Machine-learning estimates, not calculations

hexagonal GaN, Y-La pair (YGa–LaGa) / surrogate HSE06 / pairing energy (> 0 is attractive) for La_{Ga}⁺ + Y_{Ga}⁰ → (La_{Ga}-Y_{Ga})⁺: 0 eV
HfO2 (Pca21), As on O's site next to interstitial vanadium (V, which isn't a vacancy) / estimated HSE06 (remark: shallow levels aren't counted) / (-/2-) thermodynamic transition level above the valence band edge: 5 eV
wurtzite ZnO (P63mc), S on O's site next to interstitial Mn / ML-HSE06 / pairing energy (> 0 is attractive) for S_{O}⁰ + Mnᵢ⁰ → (S_{O}-Mnᵢ)⁰: 0.03 eV
monoclinic ZrO2 (P21/c), Be on Zr's site next to La on Zr's site / surrogate HSE06 / pairing energy (> 0 is attractive) for Be_{Zr}⁺ + La_{Zr}⁻ → (Be_{Zr}-La_{Zr})⁰: 1.74 eV
2H-MoS₂ (P6₃/mmc, No. 194), Zn-C pair (ZnMo–CS) / surrogate HSE06 / pairing energy (> 0 is attractive) for C_{S}⁰ + Zn_{Mo}⁻ → (C_{S}-Zn_{Mo})⁻: 0.77 eV
low quartz (SiO₂), N-Ge pair (Nᵢ–Ge_{Si}) / ML-predicted HSE06 (remark: shallow levels aren't counted) / (0/-) thermodynamic transition level above the valence band edge: 3.74 eV
bixbyite In₂O₃, Ni-Ca pair (Niᵢ–Ca_{In}) / estimated HSE06 (remark: shallow levels aren't counted) / (+/0) thermodynamic transition level above the valence band edge: 2.56 eV
4H-SiC, Sb-Cl pair (SbC–ClC) / ML-predicted HSE06 / pairing energy (> 0 is attractive) for Cl_{C}⁻ + Sb_{C}⁺ → (Cl_{C}-Sb_{C})⁰: 0.4 eV
rock-salt MgO (Fm3̄m, No. 225), As interstitial migration, charge state +1 / estimated r2SCAN / migration barrier: 1 eV
ZB InP, Se-Mo pair (SeP–MoIn) / estimated HSE06 / pairing energy (> 0 is attractive) for Mo_{In}⁻ + Se_{P}⁺ → (Mo_{In}-Se_{P})⁰: 0.69 eV
hexagonal La₂O₃ (P3̄m1, No. 164), Sc-Hf pair (ScLa–HfLa) / surrogate HSE06 (remark: shallow levels aren't counted) / (+/-) thermodynamic transition level above the valence band edge: 4.88 eV
cuprite Cu₂O, Hf-Cl pair (HfCu–ClO) / ML-HSE06 (remark: shallow levels aren't counted) / (2+/0) thermodynamic transition level above the valence band edge: 0.56 eV
rhombohedral LaAlO₃ (R3̄c, No. 167), Sr-C pair (SrLa–CO) / estimated HSE06 / pairing energy (> 0 is attractive) for neutral defects: 2.63 eV
Hf1 O4 Zr1 (Pc, No. 7), vacancy-Re pair (VZr–ReZr), ordered alloy / ML-HSE06 (remark: shallow levels aren't counted) / (-/2-) thermodynamic transition level above the valence band edge: 3.27 eV
romarchite (SnO), Ti-As pair (TiSn–AsO) / surrogate HSE06 (remark: shallow levels aren't counted) / (0/-) thermodynamic transition level below the conduction band edge: 0.34 eV
beta-Ga₂O₃, Na-Li pair (NaGa–LiGa) / ML-predicted HSE06 (remark: shallow levels aren't counted) / (3-/4-) thermodynamic transition level above the valence band edge: 2.99 eV
wurtzite BeO (P6₃mc, No. 186), V_{O}-mediated Br_{O} diffusion, charge state +3 / surrogate r2SCAN / migration barrier: 3.39 eV
GaP (F-43m), Si migration by the vacancy mechanism, zinc-blende, on P's site, paired with a vacancy of P, charge -2 / estimated r2SCAN / migration barrier: 2.83 eV
C (Fd3̄m, No. 227), S-Ru pair (SC–RuC) / ML-estimated HSE06 (remark: shallow levels aren't counted) / (4+/3+) thermodynamic transition level above the valence band edge: 0.17 eV
Si2N2O (Cmc21), Lu migration by the interstitial mechanism, orthorhombic, charge +3 / ML-HSE06 / migration barrier: 1.25 eV
alpha-Al₂O₃, Sn-As pair (SnAl–AsO) / ML-HSE06 (remark: shallow levels aren't counted) / (5+/4+) thermodynamic transition level below the conduction band edge: 7.96 eV
zinc-blende GaAs (F-43m), Ge on Ga's site next to a vacancy of Ga / ML-estimated HSE06 / pairing energy (> 0 is attractive) for Ge_{Ga}⁺ + V_{Ga}⁻ → (Ge_{Ga}-V_{Ga})⁰: 0.42 eV
beta-Si3N4 (P63/m), Se on N's site next to Si on N's site / surrogate HSE06 / pairing energy (> 0 is attractive) for Se_{N}⁺ + Si_{N}⁺ → (Se_{N}-Si_{N})²⁺: -0.38 eV
rutile GeO₂ (P4₂/mnm, No. 136), V_{Ge}-mediated Be_{Ge} diffusion, charge state -6 / surrogate HSE06 / migration barrier: 2.27 eV
w-AlN, Mn-B pair (MnAl–BAl) / estimated HSE06 / pairing energy (> 0 is attractive) for B_{Al}⁰ + Mn_{Al}⁺ → (B_{Al}-Mn_{Al})⁺: 0.33 eV
2H-WS₂, W-Na pair (Wᵢ–Na_{W}) / surrogate HSE06 / pairing energy (> 0 is attractive) for Na_{W}²⁻ + Wᵢ⁺ → (Na_{W}-Wᵢ)⁻: 3.31 eV
rutile TiO2 (P42/mnm), interstitial F next to interstitial N / surrogate HSE06 / pairing energy (> 0 is attractive) for Fᵢ⁰ + Nᵢ²⁺ → (Fᵢ-Nᵢ)²⁺: 0.6 eV
h-BN, Se-C pair (SeN–CN) / surrogate HSE06 / pairing energy (> 0 is attractive) for neutral defects: 3.74 eV
diamond-cubic Ge, N-Sn pair (Nᵢ–Sn_{Ge}) / ML-estimated HSE06 (remark: shallow levels aren't counted) / (+/0) thermodynamic transition level above the valence band edge: 0.29 eV
zinc-blende SiGe, N-Na pair (Nᵢ–Na_{Si}), ordered alloy / ML-estimated HSE06 / pairing energy (> 0 is attractive) for Na_{Si}⁻ + Nᵢ⁻ → (Na_{Si}-Nᵢ)²⁻: 0.96 eV
cubic Sc2O3 (Ia-3), Li on Sc's site next to a vacancy of O / ML-HSE06 / pairing energy (> 0 is attractive) for E_F at midgap: 1.86 eV
CuAu-I ordered InGaAs₂, Mn-Ag pair (Mnᵢ–Ag_{Ga}), ordered alloy / estimated HSE06 (remark: shallow levels aren't counted) / (+/0) thermodynamic transition level above the valence band edge: 0.19 eV